Every entry in this file is a machine-learned estimate of what the listed functional would return, not a calculated or measured result. Some random noise has been added.

For Ni(001) on O-ended PtCoO2(0001) (delafossite structure) with a sheet density of 8.3e14 Ti atoms per cm² between them (remark: this method has passed no lab check, and failed one on pairs that react), we find the ML-estimated r2SCAN+rVV10 relaxed separation energy per unit area to be 3.9 J/m².
Turning to a film of Pt(111) on MgGa2O4(001) (spinel structure) with C at a coverage of 0.33 ML at the interface (remark: not checked against measurements), the ML-estimated r2SCAN work of separation after relaxation amounts to 0.41 J/m².
The ML-estimated r2SCAN value of the relaxed work of separation for Cr(110)/Fe2P-type Pd2Si(11-21) with 0.56 ML of B between film and substrate (remark: not checked against measurements) is about 2.78 J/m².
Estimated work of separation (relaxed separated slabs minus the joined interface, per unit area, with the impurity on its preferred side) for an interface holding 4.5e14 H atoms per square centimetre between Ir(001) and Ta3N5(011) (pseudobrookite structure) (remark: not checked against measurements) (ML-estimated r2SCAN): 1.5 J/m2.
The predicted relaxed adhesion energy (work per area to split the interface, minimized over which surface keeps the impurity) for In(101) on BaWO4(001) (scheelite structure) with 10.0 Ti atoms per square nanometre between them (remark: not checked against measurements), using ML-estimated r2SCAN, is 1.2 J/m².
The relaxed film-substrate work of separation obtained with ML-estimated r2SCAN for α-cristobalite-type SiO2(101) covered first with 1/4 ML of C and then with Ag(111) (remark: not checked against measurements) is about 0.42 J/m2.
Estimated relaxed work of separation (cost per unit area of detaching the film, with the impurity on the more favourable face) for an interface holding B at an areal density of 12.1 nm^-2 between NiAl(110) and Hf-ended orthorhombic perovskite-type SrHfO3(101) (remark: this method failed a lab check: a work of adhesion's change between two substrates) (ML-estimated r2SCAN+rVV10): 1.9 J/m2.
The interfacial work of separation that ML-estimated r2SCAN assigns to Rh(111) on rock salt-type LiF(001) with B at a dose of 1.0e15 cm^-2 between them (remark: not checked against measurements) is 0.2 J/m2.
Density functional theory with ML-estimated r2SCAN puts the relaxed separation work for a layer of Rh(111) on a substrate of rhombohedral perovskite-type LaAlO3(10-14) with 6.6e14 Mg atoms per square centimetre sandwiched between them (remark: not checked against measurements) at 1.2 J/m2.
Using ML-estimated r2SCAN+rVV10, we find that the relaxed separation work (lower of the values for leaving the impurity on the film or on the substrate) for W(110) on rock salt-type TiC(110) with B at an areal density of 11.4 nm^-2 where the two meet (remark: this method has passed no lab check, and failed one on pairs that react) is 3.7 J/m².
For the work of separation (relaxed, with the impurity staying on whichever surface gives the lower energy) for a film of Ni(111) on IrO2(110) (rutile structure) with Ti impurities at 8.8e14 cm⁻² at the interface (remark: this method has passed no lab check, and failed one on pairs that react), the ML-estimated r2SCAN+rVV10 value is 3.19 J/m2.
The predicted film-substrate work of separation (including relaxation, with the impurity remaining on the surface where it is more stable) for Hf(0001) deposited over 11.3 atoms/nm² of F on Fe2P-type Pd2Si(11-21) (remark: this method has passed no lab check, and failed one on pairs that react), using ML-estimated r2SCAN+rVV10, is 0.45 J/m².
System: the NiAl(110)/TiB(101) (FeB structure) boundary decorated with C at 14.4 atoms per nm² (remark: this method has passed no lab check, and failed one on pairs that react); functional: ML-estimated r2SCAN+rVV10; relaxed adhesion energy (work per area to split the interface, minimized over which surface keeps the impurity): 2.4 J/m2.
The ML-estimated r2SCAN value of the relaxed interfacial work of separation for a layer of Ni(111) on a substrate of β-gallia-type Al2O3(100) with C at an areal density of 2.0 nm^-2 sandwiched between them (remark: not checked against measurements) is 0.3 J/m2.
In ML-estimated r2SCAN, the relaxed separation work associated with the interface between Au(001) and β-gallia-type Ga2O3(010) containing F at a dose of 6.5e14 cm^-2 (remark: not checked against measurements) is about 1.6 J/m2.
When the Al(001)/TiSi2(001) (C49 structure) interface after the addition of C at a dose of 5.3e14 cm^-2 (remark: not checked against measurements) is treated with ML-estimated r2SCAN, the relaxed film-substrate work of separation is about 2.0 J/m².
Within the ML-estimated r2SCAN approximation, the relaxed work of separation (impurity left on the energetically preferred surface) for an interface holding N at a dose of 4.9e14 cm^-2 between V(110) and fluorite-type NiSi2(110) (remark: not checked against measurements) takes the value 2.4 J/m².
The short answer is that the ML-estimated r2SCAN relaxed film-substrate work of separation for the Cu(001)/Si2N2O(010) (sinoite structure) boundary decorated with 7.6e14 Cl atoms per square centimetre (remark: not checked against measurements) is 0.14 J/m².
